Compound	Symmetry	System	Functional	Defect formation energy [eV]
Hf2GeCo	P63/mmc	neutral Co vacancy, Co-rich	ML-r2SCAN meta-GGA	1.11
V12PtSi3	Pmmm	neutral Si-site vacancy, under silicon-rich conditions	ML-r2SCAN meta-GGA	4.49
Ta2ZnAl3	P63/mmc	neutral Al vacancy, Al-rich	ML-r2SCAN meta-GGA	1.81
Ca2AlSi	P21/m	neutral Si-site vacancy, under silicon-rich conditions	ML-r2SCAN meta-GGA	2.39